Calculated results with some random noise added

* baddeleyite-type hafnium dioxide, pair made of a Sr atom occupying a Hf lattice site and a C atom occupying an O lattice site: approximate DFT-HSE06 pair binding energy (C<sub>O</sub> (q = -2) + Sr<sub>Hf</sub> (q = -2) -> (C<sub>O</sub>–Sr<sub>Hf</sub>) (q = -4), > 0 is attractive) -2.35 eV
* Ga2O3 [C2/m], Ti migration by the interstitial mechanism, β-phase, charge +4: approximate DFT-HSE06 E<sub>m</sub> along [0 0 1] 0.59 eV
* gallium(III) nitride, pair made of a N vacancy and a Sn atom occupying a Ga lattice site: approximate DFT-HSE06 pair binding energy (Sn<sub>Ga</sub> (q = +1) + V<sub>N</sub> (q = +1) -> (Sn<sub>Ga</sub>–V<sub>N</sub>) (q = +2), > 0 is attractive) 0.29 eV
* corundum (aluminium oxide), pair made of a La atom occupying an Al lattice site and a C atom occupying an O lattice site: approximate DFT-HSE06 (remark: C_O–La_Al(+6) may not be converged; C_O–La_Al(+4) may not be converged; the host may rearrange around C_O–La_Al(+4); the host may rearrange around C_O–La_Al(+6)) charge-state transition level (4+/6+) referenced to the VBM 1.05 eV
* ordered Hf<sub>0.5</sub>Zr<sub>0.5</sub>O<sub>2</sub> [No. 7], pair made of a Sr atom occupying a Hf lattice site and a Sc atom occupying a Hf lattice site, ordered alloy: approximate DFT-HSE06 (remark: the host may rearrange around Sc_Hf–Sr_Hf(+2); the host may rearrange around Sc_Hf(+1); the host may rearrange around Sr_Hf(+2)) pair binding energy (Fermi level at the host's own trapped hole's level, > 0 is attractive) 0.25 eV
* AlAs [F-43m], S migration by the vacancy mechanism, zinc-blende, on As's site, paired with a vacancy of As, charge +2: approximate DFT-r2SCAN (remark: The guest and the vacancy have formal charges of one sign, so they may repel, and be kept together only by the definition) E<sub>m</sub> (3D) 2.24 eV
* elemental silicon, pair made of a substitutional In dopant and a substitutional Au dopant: approximate DFT-HSE06 pair binding energy (Au<sub>Si</sub> (q = 0) + In<sub>Si</sub> (q = -1) -> (Au<sub>Si</sub>–In<sub>Si</sub>) (q = -1), > 0 is attractive) 0.9 eV
* monoclinic ZrO2 [P21/c], La on Zr's site next to Y on Zr's site: approximate DFT-HSE06 pair binding energy (neutral pair from neutral constituents, > 0 is attractive) 0.81 eV
* α-quartz silicon dioxide, pair made of an O vacancy and a C atom occupying a Si lattice site: approximate DFT-HSE06 (remark: some electrons of C_Si(-2) may be the host's own; the host may rearrange around C_Si(-2)) pair binding energy (C<sub>Si</sub> (q = -2) + V<sub>O</sub> (q = 0) -> (C<sub>Si</sub>–V<sub>O</sub>) (q = -2), > 0 is attractive) 1.44 eV